Approximate values from a learned model for possibly hypothetical materials (not simulated directly)

Calculations on the (010) surface of Ru6Sn5Ga in Cmmm with an ML model of the study of adsorption in HSE06+D4 (starting from r²SCAN's structures) yield a ΔE_ads of H (HSE06-D4) of -0.54 eV. With ML-DFT-r2SCAN, we obtain for Au-doped Cu at 700 K a GB segregation free energy of -0.32 eV. Calculations on the (321) surface of Zr3Ag in Pm-3n with ML-DFT-r2SCAN yield a surface energy γ of 1.82 J m⁻². With ML-DFT-r2SCAN, we obtain for the (210) UOsTe surface in F-43m an E_vac − E_F of 3.55 eV. Calculations on Na2CuC2Cl2F3 in Fdd2 with ML-DFT-r2SCAN (remark: without LO-TO splitting) yield a maximum zone-center phonon frequency (no LO-TO splitting) of 1609 cm^-1. Calculations on magnesium vacancy migration in TaMg2 in P63/mmc (path: the easiest) with ML-r²SCAN on a learned potential's paths yield a migration barrier of 0.36 eV. With ML-DFT-r2SCAN, we obtain for Sr3Y2Te3 in Cmcm an unscreened plasma frequency of 1.66 eV. Calculations on Na2Mn3(SeO3)4·2H2O in C2/c with ML-r²SCAN+rVV10 yield an electron effective mass of 3.0 m_e. With ML-DFT-r2SCAN, we obtain for Cs2B12Cl12 in R-3 a hole effective mass of 17.0 m_e. Calculations on Nb2PdTe4 in R3 with ML-r²SCAN+rVV10 yield a bulk modulus B of 55 GPa. Calculations on amorphous Si52Al48 oxynitride with 33% N with an ML model of a learned potential yield a density ρ of 2.78 g/cc. With ML-DFT-r2SCAN, we obtain for a neutral vacancy on the tellurium sublattice in Sn(TeO3)2 in P21/c (Te-rich) a formation energy of 6.39 eV.